These calculated values have been blurred a little, so none is exact

Within approximate HSE06, a pair made of a B substitutional on C and the F interstitial in 4H-SiC (remark: B_C–F_i(+4) may not be converged) is found to have a (4+/2+) level relative to the valence band maximum of -0.3 eV.